Surrogate-model predictions for materials that may not exist (not simulated directly):

ML-r2SCAN predicts that ordered ZrGe0.5Si0.5 (P21/m) has an intensity reflection coefficient at 550 nm of 48.3 %.
ML-r2SCAN+rVV10 gives K2Al2Cu6Se11 (I4mm) an intensity reflection coefficient at 550 nm of 12.9 %.
ML-r2SCAN gives B6MoRu6 (P-1) an intensity reflection coefficient at 550 nm of 56.5 %.
ML-r2SCAN+rVV10 predicts that BaCu2AlS4 (I222) has an intensity reflection coefficient at 550 nm of 13.8 %.
ML-r2SCAN gives ZrCo3Ni2Bi2 (P-62m) an intensity reflection coefficient at 550 nm of 53.7 %.
ML-r2SCAN gives ZrCoRhGa (F-43m) an intensity reflection coefficient at 550 nm of 46.3 %.
ML-r2SCAN predicts that Pt5O4Sn (C2/m) has an intensity reflection coefficient at 550 nm of 43.1 %.
ML-r2SCAN gives Ca2Au5Sn (I4mm) an intensity reflection coefficient at 550 nm of 71.1 %.